crystal & space group & functional & electron density of states mass [m_e] \\
\hline
K$_{2}$MgCl$_{3}$F & Immm & ML-r²SCAN & 0.46 \\
Gd$_{2}$UO$_{6}$ & Immm & ML-r²SCAN & 6.1 \\
SrLaAgSe3 & P-1 & ML-r2SCAN+rVV10 & 0.74 \\
RbCs2PbF8 & P2/m & ML-r²SCAN & 14.3 \\
Al(NH$_{3}$)$_{2}$F$_{3}$ & C2/m & ML-r2SCAN+rVV10 & 0.53 \\
Cu2In2S5 & P21 & ML-r²SCAN & 0.69 \\
Cs$_{3}$Rb$_{6}$Cd$_{6}$GaF$_{22}$ & P$\bar{1}$ & ML-r²SCAN & 0.58 \\
Rb$_{2}$NpCl$_{6}$ & P3 & ML-r2SCAN+rVV10 & 13.7 \\
BaSb$_{5}$Te$_{4}$IrS$_{6}$ & P6$_{3}$mc & ML-r2SCAN+rVV10 & 0.72 \\
FrTlGeOS$_{2}$ & C2/m & ML-r2SCAN+rVV10 & 1.49 \\
CdNpCl$_{5}$ & C2/c & ML-r2SCAN+rVV10 & 14.5 \\
EuMg$_{3}$(BF$_{4}$)$_{8}$ & P$\bar{1}$ & ML-r2SCAN+rVV10 & 0.81 \\
YF3 & R-3c & ML-r²SCAN & 0.71 \\
K$_{3}$Hg$_{2}$F$_{7}$ & I4/mmm & ML-r²SCAN & 0.66 \\
CsH$_{2}$PO$_{4}$ & Fdd2 & ML-r²SCAN & 0.47 \\
orthorhombic UK$_{2}$RbS$_{5}$ & #71 & ML-r2SCAN+rVV10 & 12.1 \\
MnPrO$_{4}$ & Pnma & ML-r2SCAN+U & 5.6 \\
Na$_{3}$LiSc$_{4}$Ir$_{4}$Br$_{4}$ & P$\bar{1}$ & ML-r²SCAN & 2.27 \\
ScAsS$_{3}$ & R$\bar{3}$ & ML-r²SCAN & 3.3 \\
NaAu$_{2}$O$_{2}$F$_{7}$ & P2$_{1}$ & ML-r2SCAN+rVV10 & 8.1 \\
LiNbO3 & Cmcm & ML-r²SCAN & 1.20 \\
Ca$_{5}$SeS$_{6}$ & C2/m & ML-r²SCAN & 1.99 \\
RbPb & P2$_{1}$/c & ML-r2SCAN+rVV10 & 0.87 \\
KNaFe$_{9}$(PO$_{4}$)$_{6}$F$_{2}$ & P$\bar{1}$ & ML-r2SCAN+U & 9.3 \\